Surrogate-model predictions for real and hypothetical materials (not simulated directly)

Calculations on Sc2Ni2BiCF5 (#146) with ML-r²SCAN+rVV10 yield a minimum lattice thermal conductivity of 0.786 W/(m K).

Calculations on Zr12Ti6Fe7Ni14 (Cm) with ML-r2SCAN (remark: probably metallic, and in good metals electrons carry most of the heat) yield a minimum lattice thermal conductivity of 1.00 W/(m K).

Calculations on LaSr19 (#123) with ML-r2SCAN (remark: probably metallic, and in good metals electrons carry most of the heat) yield a minimum lattice thermal conductivity of 0.242 W/(m K).

With ML-r²SCAN+rVV10, we obtain for Yb15Pr5P12 (Cm) (remark: probably metallic, and in good metals electrons carry most of the heat) a minimum lattice thermal conductivity of 0.544 W/(m K).

With ML-r2SCAN, we obtain for AlRh2 (#62) (remark: probably metallic, and in good metals electrons carry most of the heat) a minimum lattice thermal conductivity of 1.19 W/(m K).

Calculations on Ta3AlGa2C2 (#156) with ML-r2SCAN (remark: probably metallic, and in good metals electrons carry most of the heat) yield a minimum lattice thermal conductivity of 1.15 W/(m K).

Calculations on Ba5GaSn6Au3 (#194) with ML-r2SCAN (remark: probably metallic, and in good metals electrons carry most of the heat) yield a minimum lattice thermal conductivity of 0.357 W/(m K).

Calculations on Ba2PrCu3O7 (Pmmm) with ML-r2SCAN (remark: probably metallic, and in good metals electrons carry most of the heat) yield a minimum lattice thermal conductivity of 1.14 W/(m K).

With ML-r2SCAN, we obtain for In4Ga8CoSn2Pt (#35) (remark: probably metallic, and in good metals electrons carry most of the heat) a minimum lattice thermal conductivity of 0.547 W/(m K).

With ML-r2SCAN, we obtain for Cr3Sn (#223) (remark: probably metallic, and in good metals electrons carry most of the heat) a minimum lattice thermal conductivity of 0.89 W/(m K).

With ML-r2SCAN, we obtain for La13Mn3Ga36AsRu2 (#160) (remark: probably metallic, and in good metals electrons carry most of the heat) a minimum lattice thermal conductivity of 0.691 W/(m K).

Calculations on PdRu(SO4)2 (#12) with ML-r2SCAN yield a minimum lattice thermal conductivity of 1.05 W/(m K).